Rough figures, taken from calculations and perturbed at random.

The value we adopt for the approximate r²SCAN+rVV10 with HSE06 band edges conduction band offset ΔE_c (positive if lower in Ba2ZnN2) of tetragonal Ba2ZnN2(001) covered by tetragonal Ba2CaWO6(001) is about 1.37 eV.
The approximate r²SCAN+rVV10 with HSE06 band edges number for the conduction band offset ΔE_c (positive if lower in SrS) of R3m BaTiO3(11-20) on Fm-3m SrS(100) is about -1.2 eV.
With the approximate r²SCAN+rVV10 with HSE06 band edges functional, the conduction band offset ΔE_c (positive if lower in MoS2) for rhombohedral MoS2(0001) covered by cubic GaP(110) works out to 0.9 eV.
Approximate r²SCAN+rVV10 with HSE06 band edges predicts the conduction band offset ΔE_c (positive if lower in MgV2O6) for monoclinic MgV2O6(10-1) covered by orthorhombic GeS(100) to be 0.71 eV.
The approximate r²SCAN+rVV10 with HSE06 band edges data give the conduction band offset ΔE_c (positive if lower in GeSe) for orthorhombic GeSe(100) covered by cubic GaN(110) as 0.06 eV.
At the approximate r²SCAN+rVV10 with HSE06 band edges level, the conduction band offset ΔE_c (positive if lower in CdS) for cubic CdS(110) covered by monoclinic ScAl3N4(010) [wurtzite (11-20)] is 2.5 eV.
